Compound & Space group & Functional & Estimated bandgap energy [eV] \\
\hline
C$_{10}$H$_{12}$Br$_4$CoN$_2$ & C2/c & ML-r2SCAN+rVV10 & 1.8 \\
NaCoB$_3$O$_6$ & C222$_1$ & ML-DFT-r2SCAN & 2.1 \\
Ta$_2$Ni$_3$Cu & P6$_3$/mmc & ML-DFT-r2SCAN & 0.0 \\
Pd$_6$AuAl & C2/m & ML-DFT-r2SCAN & 0.0 \\
ThPtSn & F-43m & ML-r2SCAN+rVV10 & 0.8 \\
Cs2Ru & P-3m1 & ML-r2SCAN+rVV10 & 0.0 \\
LaMnPdSbBi & P4/nmm & ML-DFT-r2SCAN & 0.0 \\
Ni$_{16}$Cu$_6$Bi$_7$ & Fm$\bar{3}$m & ML-DFT-r2SCAN & 0.0 \\
SbAsSe$_4$ & C2 & ML-r2SCAN+rVV10 & 0.8 \\
Bi$_2$AsTe$_2$SI$_3$ & P3m1 & ML-rev-vdW-DF2 & 0.7 \\
Y$_6$InSe$_3$S$_2$ & C2/m & ML-DFT-r2SCAN & 0.0 \\
Li$_5$Ni$_3$Mn$_2$O$_{10}$ & P1 & ML-r2SCAN+U & 0.8 \\
BaMgPd$_2$In$_4$ & Amm2 & ML-DFT-r2SCAN & 0.0 \\
LiCaVF$_6$ & Pnma & ML-r2SCAN+U+rVV10 & 1.9 \\
CrInFe$_4$CoIr$_7$ & I4$_1$/a & ML-DFT-r2SCAN & 0.0 \\
CaPt4Ga2 & I4/mmm & ML-DFT-r2SCAN & 0.0 \\